Predictions of a model fitted to DFT

At the ML-r2SCAN, against HSE06's band edges level, an In_Ti center in CaTi₂O₅ in Pbam, #55 shows a defect's deepest level, from the nearer band edge of 0.98 eV.
At the ML-r2SCAN level, La₃Fe₂ in Immm, #71 shows a lowest plasma frequency of 1.90 eV.